Surrogate-model predictions

ML-predicted HSE06 run on α-Al2O3, Fe on Al's site next to interstitial Li finished: complex binding energy for total charge -1 = 1.64 eV
ML-predicted HSE06 run on bixbyite Sc2O3, empty O lattice site and Cd on the Sc sublattice side by side (remark: shallow levels aren't counted) finished: 0/-1 transition level relative to the CBM (downward) = 1.6 eV
ML-estimated r2SCAN run on Ge in Fd-3m, cobalt migration by the vacancy mechanism, diamond-cubic, on Ge's site, paired with a vacancy of Ge, charge +1 finished: migration barrier = 1.14 eV
ML-predicted HSE06 run on InGaZnO4 in P2/m, Si on Ga's site next to Zr on Ga's site, an ordered alloy finished: charge-neutral pair binding energy = -0.13 eV
ML-estimated r2SCAN run on CdTe in F-43m, vacancy-mediated Se diffusion, zinc-blende, on Te's site, paired with a vacancy of Te, charge 0 finished: activation energy for migration = 1.62 eV
ML-predicted HSE06 run on diamond cubic Si in Fd-3m, Se replacing a Si atom next to an extra, interstitial H atom finished: binding energy (positive if they attract) (Se_Si(0) + H_i(+1) → Se_Si–H_i(+1)) = 1.77 eV
estimated r2SCAN run on Y2O3, Cu interstitial [+2], bixbyite finished: long-range migration barrier = 0.88 eV
surrogate HSE06 run on alpha-BeO, tungsten in place of one beryllium atom next to interstitial chromium finished: energy released by the reaction W_Be(-2) + Cr_i(-1) → W_Be–Cr_i(-3) = 1.92 eV